Properties predicted by machine learning for possibly hypothetical materials (not first-principles results)

compound & space group & case & method & result \\
\hline
Rh in Co at 800 K & - & - & ML-r²SCAN & grain boundary segregation free energy -0.22 eV \\
Sr₄RhAu (110) & No. 123 & - & ML-r²SCAN & γ_surf 0.50 J/m2 \\
Ti₄AuZn & No. 123 & - & ML-r²SCAN & E_form -0.29 eV atom⁻¹ \\
SrTe₂ (110) & No. 140 & from the bulk band edges & ML-r2SCAN+rVV10 & VBM depth below vacuum 4.36 eV \\